These calculated values have been blurred a little, so none is exact

Q: What does approximate HSE06 give for the point defect V<sub>B</sub> in c-BN (remark: v_B(-3) may not be converged)?
A: The transition level above valence band (-2/-3) is 3.56 eV.